Estimated by a model fitted to DFT

According to surrogate r2SCAN+rVV10, gallium fluoride (0001) on ZnO2H2(010) has a separation work of 1.8 J/m².
At the surrogate r2SCAN+rVV10 level, Ba(110) on Ta-ended TaN(10−11) (tungsten carbide structure) (remark: this method has passed no lab check, and failed one on pairs that react) shows an ideal work of separation (W_sep) of 2 J/m².
At the surrogate r2SCAN+rVV10 level, iron(100) on RbO(011) (remark: this method failed a lab check: work of separation) shows a separation work of 0 J/m².
At the surrogate r2SCAN+rVV10 level, YGe(001) on HfRu(110) shows a separation work of 2.6 J/m².
According to surrogate r2SCAN+rVV10, molybdenum phosphide (10-11) on calcium magnesium nitride (0001) (remark: this method failed a lab check: work of separation) has a separation work of 2 J/m².
According to surrogate r2SCAN+rVV10, trinickel silicide (110) on zinc oxide (10-10) (remark: this method failed a lab check: work of separation) has a separation work of 2.2 J/m².
At the surrogate r2SCAN+rVV10 level, pentamolybdenum trisilicide (100) on tantalum arsenide (001) shows a separation work of 5.1 J/m².
According to surrogate r2SCAN+rVV10, body-centered cubic tungsten(110) on CuRhO2(10-14) (remark: this method failed a lab check: work of separation) has a separation work of 4.2 J/m².